Surrogate-model predictions

Task: estimate the surrogate r²SCAN+rVV10 result for F-43m CdS(100) on R-3m LiRhO2(10-14).
Answer: interface separation energy 1.1 J/m²

Task: estimate the surrogate r²SCAN+rVV10 result for Im-3m V(110) on R-3c Ba3W2O9(01-12) (remark: this method failed a lab check: work of separation).
Answer: interface separation energy 1.9 J/m²

Q: What does surrogate r²SCAN+rVV10 give for I4/mmm MoSi2(101) on P63/mmc CrSb(10-10)?
A: The interface separation energy is 2 J/m².

Task: estimate the surrogate r²SCAN+rVV10 result for a cubic lutetium monosulfide (100)/rhombohedral RbLaS2 (10-11) junction (remark: this method failed a lab check: work of separation).
Answer: interface separation energy 0.4 J/m²

Task: estimate the surrogate r²SCAN+rVV10 result for the interface between gold (111) and thorium dioxide (111) (fluorite structure) (remark: this method failed a lab check: a work of adhesion's change between two substrates).
Answer: work of interfacial separation per unit area 0.7 J/m²

Q: What does surrogate r²SCAN+rVV10 give for Pm-3m AuZn(111) on Pm-3m YAg(111)?
A: The interface separation energy is 3.3 J/m².

Q: What does surrogate r²SCAN+rVV10 give for the interface between titanium (0001) and potassium tantalate (110) (cubic perovskite structure) (remark: this method failed a lab check: a work of adhesion's change between two substrates)?
A: The work of interfacial separation per unit area is 2.4 J/m².

Task: estimate the surrogate r²SCAN+rVV10 result for a trigonal Ti3O (0001)/cubic indium monotelluride (100) junction.
Answer: interface separation energy 2.5 J/m²

Task: estimate the surrogate r²SCAN+rVV10 result for a cubic niobium-tin (100)/cubic palladium (110) junction.
Answer: interface separation energy 5 J/m²

Task: estimate the surrogate r²SCAN+rVV10 result for I4/mmm Gd2BiO2(103) on Fm-3m RbF(100) (remark: this method failed a lab check: work of separation).
Answer: interface separation energy 0.6 J/m²

Q: What does surrogate r²SCAN+rVV10 give for P-6m2 TaN(11-20) on Fdd2 Y3Ge5(010)?
A: The interface separation energy is 2.7 J/m².

Q: What does surrogate r²SCAN+rVV10 give for a cubic gallium antimonide (110)/cubic cesium hexafluorogermanate (111) junction?
A: The interface separation energy is 0.2 J/m².